* Ta2Ru3Ga (space group P4/mmm): ML-r2SCAN meta-GGA rms Fermi velocity 4.05 ×10⁵ m/s
* ScPd4Ag (space group C2/m): ML-r2SCAN meta-GGA rms Fermi velocity 6.11 ×10⁵ m/s
* YIn2B7Pd4 (space group I4/mmm): ML-r2SCAN meta-GGA rms Fermi velocity 4.69 ×10⁵ m/s
* Ru2CrSb (space group Fm-3m): ML-r2SCAN meta-GGA rms Fermi velocity 2.05 ×10⁵ m/s
* TbAlCu2Ir2PdAu (space group P3m1): ML-r2SCAN meta-GGA rms Fermi velocity 5.54 ×10⁵ m/s
* NiPdBi6 (space group C2/m): ML-r2SCAN meta-GGA rms Fermi velocity 5.06 ×10⁵ m/s
* Ba3CRu2O9 (space group Fm-3m): ML-r2SCAN meta-GGA rms Fermi velocity 1.43 ×10⁵ m/s
* In2SnGeP4 (space group Fmm2): ML-r2SCAN meta-GGA rms Fermi velocity 5.50 ×10⁵ m/s
* Ca2Rh2Ga2B (space group Cm): ML-r2SCAN meta-GGA rms Fermi velocity 4.41 ×10⁵ m/s
* Mg2Ni2Pt (space group P1): ML-r2SCAN meta-GGA rms Fermi velocity 3.33 ×10⁵ m/s
* Tl3AgMn2Br9 (space group P-3m1): ML-r2SCAN+U+rVV10 rms Fermi velocity 3.54 ×10⁵ m/s
* Ca2Au5Ga4 (space group Fmmm): ML-r2SCAN meta-GGA rms Fermi velocity 6.62 ×10⁵ m/s
* Ti6NiSb6 (space group P-62m): ML-r2SCAN meta-GGA rms Fermi velocity 2.28 ×10⁵ m/s
* Sc2NbRu5Al2 (space group P4/mbm): ML-r2SCAN meta-GGA rms Fermi velocity 3.54 ×10⁵ m/s
* HfRh2Al2 (space group P4/mbm): ML-r2SCAN meta-GGA rms Fermi velocity 4.62 ×10⁵ m/s
* Pr6RuTe2 (space group P-62m): ML-r2SCAN+rVV10 rms Fermi velocity 2.20 ×10⁵ m/s